Rough figures, taken from calculations and perturbed at random.

At the approximate r2SCAN+rVV10 with HSE06 band edges level, the valence band lineup (InSe measured from Mo0.75W0.25Te2) for a W0.25Mo0.75Te2/InSe heterobilayer (remark: this method failed a lab check: barrier for holes) is about -1.3 eV.
With exchange and correlation described by approximate r2SCAN+rVV10 with HSE06 band edges, the valence band lineup (HfS3 measured from HfSe3) for a HfSe3/HfS3 heterobilayer (remark: this method failed a lab check: barrier for holes) is -0.50 eV.
Within the approximate r2SCAN+rVV10 with HSE06 band edges approximation, the valence band lineup (ZnPS3 measured from InOBr) for an InOBr/ZnPS3 heterobilayer (remark: this method failed a lab check: barrier for holes) takes the value about 1.5 eV.
For a system consisting of an In2Se3-oct/HfSeS heterobilayer (remark: this method failed a lab check: barrier for holes), the approximate r2SCAN+rVV10 with HSE06 band edges valence band lineup (HfSeS measured from In2Se3-oct) is 0.4 eV.
At the approximate r2SCAN+rVV10 with HSE06 band edges level, the valence band lineup (MoTe2 measured from Mo0.5W0.5S2) for a W0.5Mo0.5S2/MoTe2 heterobilayer (remark: this method failed a lab check: barrier for holes) is about 0.78 eV.
